Machine-learning estimates, not calculations

## wurtzite GaN (P63mc), F on N's site next to a vacancy of N
ML-estimated HSE results
association energy for Fermi energy at mid-gap (positive means attraction): -0.69 eV

## 4H-SiC (P6₃mc), Ru(Si)–C(Si) pair
surrogate HSE results
association energy for neutral pair from neutral constituents (positive means attraction): 0.32 eV

## monoclinic HfO2 (P21/c), Mg on Hf's site next to interstitial Ni
surrogate HSE results
association energy for (Mg(Hf)-Niᵢ)⁺² from Mg(Hf)⁰ + Niᵢ⁺² (positive means attraction): 1.3 eV

## beta-Ga₂O₃ (C2/m), Cuᵢ–Hf(Ga) pair
surrogate HSE results
association energy for Fermi energy at mid-gap (positive means attraction): -0.28 eV

## ordered Hf₀.₅Zr₀.₅O₂ (Pc), V(Hf)–Al(Hf) pair, ordered arrangement of the alloy atoms
ML-predicted HSE results
association energy for neutral pair from neutral constituents (positive means attraction): 1.15 eV

## Si, vanadium at an interstitial site paired with Fe at an interstitial site
ML-HSE results
association energy for (Feᵢ-vanadiumᵢ)⁺¹ from Feᵢ⁰ + vanadiumᵢ⁺¹ (positive means attraction): 0.66 eV

## α-Al2O3 (R-3c), As on O's site next to F on O's site
estimated HSE results
association energy for (As(O)-F(O))⁺¹ from As(O)⁰ + F(O)⁺¹ (positive means attraction): 0.37 eV

## monoclinic ZrO₂, Oᵢ–Lu(Zr) pair
ML-predicted HSE results
association energy for Fermi energy at mid-gap (positive means attraction): 0 eV

## α-quartz SiO₂ (P3₂21), Cuᵢ–Y(Si) pair
ML-predicted HSE results
association energy for (Y(Si)-Cuᵢ)⁰ from Y(Si)⁻¹ + Cuᵢ⁺¹ (positive means attraction): 1.65 eV

## bixbyite In₂O₃ (Ia3̄), Ga(In)–Fe(In) pair
surrogate HSE results
association energy for (Fe(In)-Ga(In))⁺² from Fe(In)⁺¹ + Ga(In)⁺¹ (positive means attraction): 0.01 eV